Output of a DFT surrogate for known or invented materials.

Q: What does ML-r²SCAN+rVV10 give for amorphous Zn60Pb40 oxide (remark: a learned potential made the glass)?
A: The mass density is 7.13 g/cc.

Task: estimate the ML-r²SCAN+rVV10 result for a film of La (111) on B-type pentoxide-structured Ta$_{2}$O$_{5}$ (100) (remark: this method failed a lab check).
Answer: W$_{sep}$ 2.10 J/m²

Task: estimate the ML-HSE06 with spin–orbit coupling result for the AlSb–Al$_{0.9375}$Ga$_{0.0625}$As$_{0.125}$Sb$_{0.875}$ heterointerface (substrate: GaSb(001)) (remark: this method failed a lab check).
Answer: valence band lineup (AlSb measured from Al$_{0.9375}$Ga$_{0.0625}$As$_{0.125}$Sb$_{0.875}$) 0.04 eV

Task: estimate the ML-r²SCAN+rVV10 result for glassy Ta$_{0.76}$Ge$_{0.24}$O$_{2.38}$ (remark: a learned potential made the glass).
Answer: mass density 6.69 g/cc

Task: estimate the ML-r²SCAN result for crystalline Ir$_{3}$Ni in contact with a-HfSiO$_{4}$, with 2 interfacial O atoms per nm² (remark: a learned potential made the glass; this method failed a lab check).
Answer: effective work function (EWF) 5.57 eV

Task: estimate the ML-r²SCAN+rVV10 with HSE06 band edges result for Ba$_{2}$Bi$_{2}$O$_{5}$ (10$\bar{1}$) (P2$_{1}$/c) on an InP (100) (F$\bar{4}$3m) substrate.
Answer: valence band lineup (Ba$_{2}$Bi$_{2}$O$_{5}$ measured from InP) -1.23 eV

Task: estimate the ML-r²SCAN result for Ru in Co at 650 K.
Answer: ΔG$_{seg}$ (bulk → GB) -0.23 eV

Q: What does ML-r²SCAN+rVV10 give for neutral V$_{Se}$ in Nb$_{2}$TeSe$_{2}$ (Immm) (Se-rich growth conditions)?
A: The defect formation enthalpy ΔH$_{f}$ is 3.37 eV.

Q: What does ML-r²SCAN give for NH4CuCl3 (P-4m2)?
A: The compression modulus is 28.3 GPa.

Task: estimate the ML-r²SCAN+U and HSE06 result for Fe$_{2}$Cu$_{7}$O$_{10}$ (I4mm).
Answer: ion-clamped dielectric constant 5.50

Q: What does ML-r²SCAN give for YPt$_{3}$/CdSe (000$\bar{1}$)?
A: The interfacial energy σ is 0.24 J/m².

Task: estimate the ML model of a dielectric-dependent hybrid with spin–orbit coupling result for LaScO3/Sr0.5Pb0.5Hf0.75Sn0.25O3 on SrTiO3(001) (remark: this method failed a lab check).
Answer: conduction band lineup (Sr$_{0.5}$Pb$_{0.5}$Hf$_{0.75}$Sn$_{0.25}$O$_{3}$ measured from LaScO$_{3}$) -1.55 eV

Q: What does ML-r²SCAN give for Ru in Au at 800 K?
A: The ΔG$_{seg}$ (bulk → GB) is -0.11 eV.

Q: What does ML-r²SCAN+rVV10 give for CuRh2Ir3Sb4Te2Se6 (P3)?
A: The rigidity modulus is 71 GPa.

Task: estimate the ML-r²SCAN result for PH$_{13}$C$_{20}$SN$_{2}$ (P$\bar{1}$).
Answer: rigidity modulus 6.4 GPa

Q: What does ML-r²SCAN+rVV10 give for LiHfP2Se6 (C2)?
A: The E$_{form}$ is -0.74 eV per atom.

Task: estimate the ML-r²SCAN result for the V–Br antisite pair in ThVO$_{4}$Br (C2/m) (charge: 0).
Answer: formation energy of a pair of neighbouring anti-site defects 6.17 eV

Q: What does ML-r²SCAN give for the (01$\bar{1}$5) surface plane of delafossite PrCuO$_{2}$ (from the bulk band edges) (remark: 4f levels left out)?
A: The E$_{vac}$ − E$_{VBM}$ is 4.53 eV.

Q: What does ML-r²SCAN give for amorphous La42Si41Mn17 oxynitride with 40% N (remark: a learned potential made the glass)?
A: The formation energy is -2.42 eV per atom.

Task: estimate the ML-r²SCAN result for the (21-30) surface of KH (P63/mmc).
Answer: surface energy γ 0.25 J/m²

Q: What does ML-r²SCAN give for glassy La$_{0.53}$Si$_{0.36}$Ti$_{0.11}$O$_{1.74}$ (remark: a learned potential made the glass)?
A: The formation energy is -3.42 eV per atom.

Task: estimate the ML-r²SCAN with hybrid band edges result for the GaP/a-Hf$_{0.6}$Ca$_{0.4}$O$_{1.6}$ interface (remark: a learned potential made the glass; this method failed a lab check).
Answer: conduction-band offset ΔE$_{c}$ (barrier for electrons) 1.51 eV

Task: estimate the ML-r²SCAN result for Cu$_{5}$O$_{4}$(PO$_{4}$)$_{2}$ (P2$_{1}$/c).
Answer: free-carrier plasma frequency 0.56 eV

Q: What does ML-PBEsol with spin–orbit coupling give for Hf$_{2}$C (P$\bar{3}$m1)?
A: The resistivity ρ at 300 K is 29.3 uOhm cm.

Task: estimate the ML-r²SCAN result for Ag2BeSiO4 (Pc).
Answer: high-frequency dielectric constant ε$_{∞}$ (r2SCAN) 3.91

Task: estimate the ML-r²SCAN+rVV10 result for amorphous Ag17As7S76 (remark: a learned potential made the glass).
Answer: E 21.4 GPa

Task: estimate the ML-r²SCAN result for neutral V$_{O}$ in NaYCuWO$_{6}$ (P2$_{1}$) (O-rich growth conditions).
Answer: defect formation enthalpy ΔH$_{f}$ 3.43 eV

Q: What does ML-HSE give for Ba$_{2}$CdO$_{3}$ (C2/c)?
A: The predicted VBM–CBM gap is 3.53 eV.

Q: What does ML-r²SCAN give for Ba$_{3}$ClF$_{5}$ (P4/nmm)?
A: The high-frequency dielectric constant ε$_{∞}$ (r2SCAN) is 2.52.

Q: What does ML-HSE give for K3Ga3SbTe6Se (P21)?
A: The predicted VBM–CBM gap is 1.61 eV.

Q: What does ML-r²SCAN+rVV10 give for BaZrO$_{3}$ (100) (Pm$\bar{3}$m) grown on Pm (0001) (P6$_{3}$/mmc) (remark: this method failed a lab check)?
A: The W$_{sep}$ is 2.04 J/m².

Task: estimate the ML-r²SCAN result for MoPd$_{4}$Ge$_{5}$ (P4/mmm).
Answer: free-carrier plasma frequency 4.69 eV